Within ML-r²SCAN+rVV10, Ga4 S8 Te1 Zn1 (space group Cm) is found to have an effective mass (holes) of 2.50 m₀. RbHgNb3TeO12 (space group R3m) was studied in ML-G0W0@HSE06 with spin-orbit coupling, where its estimated band gap equals 4.14 eV. A dilute V solute in Au (space group Fm-3m) was studied in ML-DFT (r2SCAN), where its dissolution energy from the elemental solute equals -0.27 eV. Within ML-DFT (r2SCAN), Hf1 N7 Nb2 O3 Sc1 Ta2 (space group Cm) is found to have an estimated band gap of 1.84 eV. Within ML-r²SCAN+rVV10, Hg2 Te4 Y1 (space group R-3m) (remark: without LO-TO splitting) is found to have an ω_max(Γ) of 168 1/cm. Within ML-RPBE, the (130) surface of SrNiO2 (space group Cmcm) is found to have a ΔE_H (RPBE) of -0.46 eV. the NiTe2/single-layer WSi2N4 contact was studied in ML-r²SCAN+rVV10 with HSE06 band edges (remark: this method failed a lab check), where its n-type barrier height equals 1.59 eV. Ni and Ge on each other's sites in TiNi2Ge2 (space group I4/mmm) (charge: 0) was studied in ML-DFT (r2SCAN), where its formation energy of a close antisite pair equals 1.70 eV. The (100) surface of Ga2Se3 (space group Pnma) was studied in ML-r²SCAN+rVV10, where its E_vac − E_VBM equals 5.99 eV. Ca1 In1 O6 Sb2 (space group R3) was studied in ML-DFT (r2SCAN), where its effective mass (holes) equals 3.04 m₀. Within ML-DFT (r2SCAN), Ba1 Ru2 Si2 (space group I4/mmm) is found to have a heat of formation of -0.69 eV/atom. Within an ML model of the study of a defect (r²SCAN, against HSE06's band edges, with one trapped carrier's self-interaction removed), the point defect Ni_Ti in O6 Si2 Ti1 (space group C2/c) (remark: further charges may be stable) is found to have a ΔEf of the defect at midgap under optimal growth conditions for its formation of 1.80 eV.